1. K2TiO3 in Cmcm, interstitial O: ML-r²SCAN with HSE06 band edges (remark: further charges may be stable) (0/1-) acceptor level above the valence band 2.80 eV
2. KTaO3/Sr0.5Ca0.5Hf0.25Sn0.75O3 on BaSn0.5Ge0.5O3(001): an ML model of a dielectric-dependent hybrid with spin–orbit coupling (remark: this method failed a lab check) Ev(first layer) - Ev(second layer) 0.51 eV
3. AgCd2GaS4 in I-42m, Mg on Ga's site: ML-hybrid DFT (HSE06) (remark: further charges may be stable) (0/1-) acceptor level above the valence band 0.17 eV
4. Zn0.4375Cd0.5625Se/In0.5Al0.1875Ga0.3125As heterostructure on GaAs0.55P0.45(110): ML-HSE06 with spin–orbit coupling (remark: this method failed a lab check) Ec(second layer) - Ec(first layer) 0.15 eV
5. monoclinic Ba6MoWS10 in P21, at 300 K: ML-r²SCAN+rVV10 lattice thermal conductivity κ_pure of isotopically pure material 0.79 W m⁻¹ K⁻¹
6. amorphous 53.8Nb2O5·46.2SiO2: ML-r²SCAN with HSE06's shift (remark: a learned potential made the glass; this method failed a lab check) predicted E_Tauc 4.35 eV
7. largely disordered La3Ta in contact with amorphous SiO2: ML-DFT (r2SCAN) (remark: a learned potential made the glass) work of separation W_sep without relaxation 3.38 J m⁻²
8. monoclinic Ti3RhCu in P21/m: ML-DFT (r2SCAN) plasma frequency 2.38 eV
9. LaPt2/c-BN (110) Schottky junction: ML-DFT (r2SCAN) interfacial energy γ 3.32 J m⁻²
10. amorphous 36.7P2O5·34.5MgO·21.6HfO2·7.2Al2O3: ML-r²SCAN+rVV10 (remark: a learned potential made the glass) per-atom formation energy -2.89 eV/atom
11. tetragonal CaSr2F6 in I4/mmm, V(F): ML-DD-RSH-CAM (remark: further charges may be stable) (0/1-) acceptor level above the valence band 9.34 eV
12. cubic Zr9V6Zn4Cr2Ru3 in F-43m: ML-DFT (r2SCAN) plasma frequency 1.50 eV
13. trigonal NaSbTeS6 in P-31c: ML-DFT (r2SCAN) K0 23.8 GPa
14. triclinic Hf5Mg10In9Bi6 in P1: ML-r²SCAN+rVV10 predicted VBM–CBM gap 0.00 eV
15. orthorhombic Ti2Mn4O15 in Cmcm, (011) facet: ML-r²SCAN+rVV10 IP 7.47 eV
16. cubic BaLa2O4 in Fd-3m, F(O): ML-hybrid DFT (HSE06) (remark: further charges may be stable) (0/1-) acceptor level above the valence band 4.96 eV
17. Fe32Co31Al30W7 glass: ML-DFT (r2SCAN) (remark: a learned potential made the glass; the modulus is about 15% above a fully relaxed glass's) Young's modulus E 155 GPa
18. PbHf0.5Ti0.5O3/K0.5Ag0.5SbO3 on Ba0.5Pb0.5SnO3(001): an ML model of a dielectric-dependent hybrid with spin–orbit coupling (remark: this method failed a lab check) Ec(second layer) - Ec(first layer) -2.56 eV
19. crystalline WRhN2 on amorphous Al2O3: ML-DFT (r2SCAN) (remark: a learned potential made the glass) work of separation W_sep without relaxation 1.46 J m⁻²
20. tetragonal strontium stannate in I4/mcm, In(Sr), in the growth that favours it most: ML-r²SCAN with HSE06 band edges (remark: further charges may be stable) midgap formation energy 0.34 eV
21. tetragonal Tb2PdAg in P4/mmm, interchange of one Ag atom and one Pd atom, charge: 0: ML-DFT (r2SCAN) close anti-site pair energy 0.13 eV
22. Pm-3m Pd3Sn(100) on P3221 SiO2(10-10), fit 2: ML-r²SCAN+rVV10 (remark: this method failed a lab check) work of separation W_sep 2.22 J m⁻²
23. film of Pm-3m TmIn3 (111) on P63mc BeO (10-10): ML-r²SCAN+rVV10 with HSE06 band edges (remark: this method failed a lab check; 4f levels left out) Ec − EF at the interface 4.61 eV
24. La4Be5B11O27F in P1: ML-DFT (r2SCAN) (remark: without LO-TO splitting) highest optical phonon frequency at Γ 1331 cm^-1
25. rhombohedral TeSe2 in R-3m, In(Te): ML-r²SCAN+rVV10 with HSE06 band edges (remark: further charges may be stable) (0/1-) acceptor level above the valence band 0.00 eV
26. amorphous Hf86Pt7C7 oxide: ML-r²SCAN+rVV10 (remark: a learned potential made the glass) mass density 9.11 g/cm³
27. monoclinic AgAsS2 in C2/c, (11-1) facet: ML-r²SCAN+rVV10 IP 5.32 eV
28. rhombohedral arsenic in R-3m, dilute Hf dopant: ML-r²SCAN+rVV10 heat of solution ΔH_sol from the pure element -0.21 eV
29. PtSi/GaN (0001) Schottky junction: ML-DFT (r2SCAN) interfacial energy γ 1.01 J m⁻²
30. film of P-6m2 NbN (10-10) on F-43m InSb (110): ML-r²SCAN+rVV10 with HSE06 band edges (remark: this method failed a lab check) Ec − EF at the interface -0.17 eV
31. hexagonal TaMoCo6 in P-6m2: ML-DFT (r2SCAN) plasma frequency 2.69 eV
32. Sr2In3BiTe6S6 in P-1: ML-r²SCAN and r²SCAN+rVV10 ε(0) 27.0